crystal & space group & method & Fermi-surface rms average of vF [×10⁵ m/s] \\
\hline
tetragonal Sr₄RuSb₄ & P4₂/nmc & ML-r2SCAN+rVV10 & 2.39 \\
tetragonal Cr₃Ni₁₂Zn & P4/mmm & ML-r2SCAN meta-GGA & 1.95 \\
monoclinic HfTa₃Ni₃Sb₄As₂ & P2₁/m & ML-r2SCAN meta-GGA & 2.90 \\
tetragonal Mg₂PdIn & P4/mmm & ML-r2SCAN meta-GGA & 11.2 \\
orthorhombic ordered Ba₀.₂₅Sr₁.₇₅TiC₂ & Cmcm & ML-r2SCAN meta-GGA & 2.42 \\
tetragonal Sr₂Pt₄SiAs₃ & P4̄m2 & ML-r2SCAN meta-GGA & 5.03 \\
BaCaSi3 & P42/mmc & ML-r2SCAN meta-GGA & 4.80 \\
rhombohedral Mn₂CrVSe₆ & R3 & ML-r2SCAN meta-GGA & 1.99 \\
tetragonal Hf₆ZnNi₈Au & I4̄m2 & ML-r2SCAN meta-GGA & 3.61 \\
monoclinic Ca₃PdY₃ & C2/m & ML-r2SCAN meta-GGA & 2.39 \\
rhombohedral Pd₂PtSn₄ & R3̄m & ML-r2SCAN meta-GGA & 9.9 \\
trigonal Hf₂VZn₂ & P3m1 & ML-r2SCAN meta-GGA & 2.60 \\
TiAgGa2 & P4mm & ML-r2SCAN meta-GGA & 5.35 \\
orthorhombic Ca₁₀GeSb₉Rh₄Au₂ & Amm2 & ML-r2SCAN meta-GGA & 4.25 \\
Ti3TaC4 & R-3m & ML-r2SCAN meta-GGA & 6.90 \\
orthorhombic Ba₇ZrGa₂Sb₉As₂ & Cmmm & ML-r2SCAN+rVV10 & 5.06 \\
La7YMn4Ni36 & C2/m & ML-r2SCAN meta-GGA & 1.98 \\
tetragonal MgHg₂Ge₄Bi₃ & P4̄m2 & ML-r2SCAN+rVV10 & 6.67 \\
hexagonal ScCr₆GaGe₅ & P6̄m2 & ML-r2SCAN meta-GGA & 2.09 \\
tetragonal La₄Ge₂N & I4/mmm & ML-r2SCAN+rVV10 & 3.17 \\
tetragonal V₄MoMn₃ & P4/mmm & ML-r2SCAN meta-GGA & 3.89 \\
hexagonal ordered ScAl₁.₅In₀.₅ & P6₃/mmc & ML-r2SCAN meta-GGA & 4.03 \\
monoclinic ZrTi₅InC₂ & P2₁/m & ML-r2SCAN meta-GGA & 2.32 \\
orthorhombic NiTe₂Br & Pnma & ML-r2SCAN+rVV10 & 3.27 \\
tetragonal SrCa₂SnN & P4/mmm & ML-r2SCAN+rVV10 & 3.53 \\
tetragonal Sc₅Ag₄Ga & P4/mmm & ML-r2SCAN meta-GGA & 4.31 \\
LaYPt2Au & R-3m & ML-r2SCAN meta-GGA & 5.20 \\
tetragonal La₂Pd₄InSi₃ & P4̄m2 & ML-r2SCAN meta-GGA & 5.07 \\
triclinic La₄Nd₉Pb₃N₆ & P1 & ML-r2SCAN+rVV10 & 2.69 \\
hexagonal SrNi₄B & P6/mmm & ML-r2SCAN meta-GGA & 3.03 \\
Nb2Mo2Si3 & C2/m & ML-r2SCAN meta-GGA & 3.25 \\
Y8Te4SeS3 & R-3m & ML-r2SCAN+rVV10 & 4.34 \\